amorphous Al53Ba40Ti7 oxide by ML-r²SCAN+rVV10 (remark: a learned potential made the glass) => ΔEf -3.24 eV atom⁻¹
(010) F6FeKSr surface [P2_12_12_1] by ML-r²SCAN+U => VBM depth below vacuum 7.03 eV
amorphous B54Al26Ge11Ni9 oxide by ML-r²SCAN with HSE06's shift (remark: a learned potential made the glass; this method failed a lab check) => predicted Tauc gap energy ET 5.55 eV
β-titanium, single iridium impurity atom by ML-DFT-r2SCAN => solution energy relative to the elemental solute -2.08 eV